C2H6AgITe (P21/c)
functional: ML-r²SCAN + spin-orbit coupling
energy separation of the spin-split conduction bands: 0.0 meV

Ca8PtC2O14 (Fdd2, no. 43)
functional: ML-r²SCAN + spin-orbit coupling
energy separation of the spin-split conduction bands: 0.1 meV